Properties predicted by machine learning for materials that may not exist (not calculations):

With ML-r²SCAN, we obtain for LiN6Na3Np2 (space group No. 12) a modulus of elasticity in shear of 43.9 GPa. Calculations on a-Al0.46Ta0.28Hf0.26O1.91 with ML-r²SCAN with HSE06's shift (remark: a learned potential made the glass; this method failed a lab check) yield a predicted band gap energy by the Tauc method of 4.99 eV. Calculations on Bi8P8Pb2Pd5Rh (space group No. 225) with ML-r²SCAN yield a plasma energy of 2.78 eV. Calculations on the (110) AgBSe2 surface (space group No. 122) with ML-r²SCAN yield an IP of 5.60 eV. Calculations on IrNiTa (space group No. 62) with ML-r²SCAN yield a plasma energy of 2.53 eV. With ML-r²SCAN+rVV10 with HSE06 band edges, we obtain for the Bi (01-12)/monolayer BiOCl contact (remark: this method failed a lab check) a ΦBn of -0.22 eV. Calculations on a Mg substitutional on Sc in Ge2Sc2Te5 (space group No. 164) with ML-r²SCAN with HSE06 band edges (remark: further charges may be stable) yield a (0/−1) acceptor level above the valence band of 0.00 eV. Calculations on the CaTa/a-ZrO2 interface with ML-r²SCAN (remark: a learned potential made the glass; this method failed a lab check) yield an effective gate work function φm,eff of 3.54 eV. With ML-r²SCAN+rVV10 with HSE06 band edges, we obtain for tetragonal SrO2 (001) covered by GaSe (0001) [P6_3/mmc] an Ev(GaSe) - Ev(SrO2) of 0.69 eV. With ML-r²SCAN, we obtain for C3Hf4O (space group No. 123) a formation energy from the elements of -1.48 eV/atom. With ML-r²SCAN+rVV10, we obtain for the Al (111)/monolayer WSSe (Se side down) contact an unrelaxed work of adhesion of 0.38 J/m2. With ML-r²SCAN, we obtain for calcium scandate (CaSc2O4) (space group No. 62) (at 300 K) a κL (isotopically pure) of 6.8 W/(m·K). With ML-r²SCAN and HSE06, we obtain for Ge4O12TaTi (space group No. 146) a total (electronic + ionic) dielectric constant of 12.1. With ML-r²SCAN+rVV10, we obtain for Te2Tl2Zn (space group No. 15) an electron band mass of 0.28 m_e. With ML-r²SCAN with HSE06 band edges, we obtain for Nb3Rh on ZnTe(001) (remark: this method failed a lab check) a ΦBn of 1.40 eV. Calculations on Al3NP2Si6 (space group No. 160) with ML-r²SCAN yield a K0 of 99 GPa. With ML-r²SCAN+rVV10, we obtain for the (010) InLaZn2 surface (space group No. 63) a vacuum work function of 4.13 eV. With ML-HSE06, we obtain for PtRhZn (space group No. 6) a predicted band gap of 0.00 eV. Calculations on the Al_Mo–Mo_Al double antisite in Al2MoPt9 (space group No. 123) (charge: 0) with ML-r²SCAN yield a total energy change on exchanging the positions of two nearby atoms of -0.02 eV. Calculations on amorphous silicon aluminum scandium oxynitride (Al/(Si+Al+Sc) = 0.36, Sc/(Si+Al+Sc) = 0.1, N/(N+O) = 0.44) with ML-r²SCAN+rVV10 (remark: a learned potential made the glass) yield a gravimetric density of 3.00 g cm⁻³. With ML-r²SCAN with HSE06 band edges, we obtain for a B vacancy in B2Se6Sr (space group No. 64) (remark: further charges may be stable) a (0/−1) acceptor level above the valence band of 0.82 eV. Calculations on a F substitutional on Se in CuMg2SSe2 (space group No. 36) with ML-r²SCAN with HSE06 band edges (remark: further charges may be stable) yield a (+1/0) donor level above the valence band of 1.06 eV. Calculations on Ba2Ir4ZnSb3 (space group P-42m) with ML-r²SCAN yield a modulus of elasticity in shear of 38.0 GPa. Calculations on the (103) surface of CuLaSn2 (space group P4/nmm) with ML-r²SCAN yield a vacuum work function of 3.76 eV. With ML-HSE06, we obtain for Y3SiSe2 (space group I4/mmm) a predicted band gap of 0.00 eV. With ML-r²SCAN, we obtain for the (103) surface of TaTi3C (space group Pnma) a vacuum work function of 3.71 eV. Calculations on Ca6MnSr2 (space group No. 186) with ML-r²SCAN yield a formation energy from the elements of 0.07 eV/atom. Calculations on Cr2Li2Se5Sr (space group No. 156) with ML-r²SCAN+rVV10 yield a lattice contribution to the thermal conductivity at 300 K (directional average, single isotope per element, r2SCAN + BTE) of 4.1 W/(m·K). Calculations on the (150) N2Nb2Zr surface (space group No. 71) with ML-r²SCAN yield a γ_surf of 2.06 J/m2. With ML-r²SCAN, we obtain for Ge7Mg8N16Zr (space group No. 161) a modulus of elasticity in shear of 88 GPa. Calculations on chalcopyrite BeGeP2 with ML-r²SCANh yield a total (electronic + ionic) dielectric constant of 10.2. With ML-r²SCAN, we obtain for ZrGe2 on F-terminated diamond(110) an interface energy of -3.86 J/m2.